Estimates only: a machine-learned model predicted what each named method would give, and no value below is a calculation or measurement. Some random noise has been added.

Our estimated r2SCAN meta-GGA estimate of the segregation energy (best interface site versus semiconductor bulk, negative values favour pile-up) for one Al atom in an interstitial position at the interface of Sb (arsenic type) on Si(110) (remark: an idealized interface) is -1.85 eV.
For a system consisting of an interstitial F atom held at a complex of one vacancy and two Te on adjoining lattice sites in diamond cubic Si (Fd-3m), the estimated HSE06 hybrid DFT trap binding energy (last interstitial only, all species neutral, positive if trapped) is 2.3 eV.
The table lists the estimated r2SCAN meta-GGA separation energy per unit area (after relaxation, impurity kept on the side that minimizes the energy) for Sb(0001) bonded to LaPO4(010) with Cl at 1.88 monolayer coverage in between (remark: not checked against measurements) as 0.1 J/m2.
For the interfacial work of separation (both surfaces relaxed, impurity retained by the one that binds it more strongly) of the Bi(0001)/Ta2C(01-12) boundary decorated with S at a dose of 6.6e14 cm^-2 (remark: this method has passed no lab check, and failed one on pairs that react), estimated r2SCAN+rVV10 yields 0.2 J/m2.
The estimated r2SCAN meta-GGA functional places the relaxed work of separation for TiN(001) on baddeleyite-structured ZrO2(-111) with 6.8 atoms of Cl per square nanometre where the two meet (remark: not checked against measurements) at about 0.2 J/m2.
When one Ti atom in an interstitial position trapped by the vacancy-dopant cluster BV in diamond-cubic germanium (Fd-3m) is treated with estimated HSE06 hybrid DFT, the interstitial binding energy (relative to the existing neutral cluster and a distant neutral interstitial, positive if bound) is 4.2 eV.
Density functional theory with estimated r2SCAN meta-GGA puts the segregation energy (minimum dopant energy over interface sites minus its energy within the semiconductor) for an extra Li atom between lattice sites at an interface site in the ErAu/Si(111) stack (remark: an idealized interface) at 0.02 eV.
Estimated relaxed film-substrate work of separation for the CuAu(101)/Ni2Si(210) junction incorporating 2.4 atoms/nm² of N (remark: this method has passed no lab check, and failed one on pairs that react) (estimated r2SCAN+rVV10): 2.3 J/m2.
Based on estimated HSE06 hybrid DFT, the complex binding energy (isolated defects minus complex) for neutral defects for the vacancy–sodium complex (V_O–Na_i) in anatase TiO2 (No. 141) is estimated at about 0.98 eV.
The estimated r2SCAN meta-GGA data give the segregation energy (best interface site versus semiconductor bulk, negative values favour pile-up) for As on a host lattice site located at the Ge(100)/ZrN boundary (remark: an idealized interface) as about -1.89 eV.
